Rough figures, taken from calculations and perturbed at random

sapphire (Al2O3), F_O-N_O complex by approximate HSE06 (remark: F_O–N_O(+4) may not be converged; the host may rearrange around F_O–N_O(+4); N_O(+4) may not be converged) → binding energy (positive if they attract) (Fermi level at the valence band's top) -0.92 eV
HfO2, vacancy-assisted Ta on Hf sites (with V_Hf) in the -3 charge state, monoclinic by approximate HSE06 → long-range migration barrier (along [0 0 1]) 3.63 eV